Properties predicted by machine learning for real and hypothetical materials (not first-principles results):

## Ca2GeSe4 in Ama2
ML-r2SCAN+rVV10 results
conduction-band density-of-states effective mass: 0.5 m₀

## Br2 H6 Mo5 O2 Te1 in #2
ML-r2SCAN+rVV10 results
conduction-band density-of-states effective mass: 5 m₀

## Ag3 Cl6 La1 in #148
ML-r2SCAN+rVV10 results
conduction-band density-of-states effective mass: 0.7 m₀

## S1 Sr2 Te1 in #123
ML-r2SCAN+rVV10 results
conduction-band density-of-states effective mass: 0.7 m₀

## C₃H₁₂CuN₂O₉S in #2
ML-r2SCAN+rVV10 results
conduction-band density-of-states effective mass: 16 m₀

## Ag4 F10 Sn3 in #15
ML-r2SCAN meta-GGA results
conduction-band density-of-states effective mass: 2.1 m₀

## Si46H26Cl6 in P-1
ML-r2SCAN+rVV10 results
conduction-band density-of-states effective mass: 1.9 m₀

## F5 Hf1 Tl1 in #14
ML-r2SCAN meta-GGA results
conduction-band density-of-states effective mass: 1.8 m₀